Machine-learning estimates, not calculations

ML-predicted r²SCAN+rVV10 predicts that F-43m ScNiBi(110) on Immm Rb2PtS2(001) has a separation work of 0.36 J/m².

ML-predicted r²SCAN+rVV10 gives the hexagonal Cr2AlC(10-10)/trigonal CaCd2P2(0001) interface (remark: this method failed a lab check: work of separation) a separation work of 1 J/m².